Values estimated by a neural network for materials that may not exist (not simulated directly)

compound & symmetry & theory & volume per atom [Å3/atom] \\
\hline
orthorhombic SnMg₃Sr & No. 38 & ML-DFT (r2SCAN) & 28.4 \\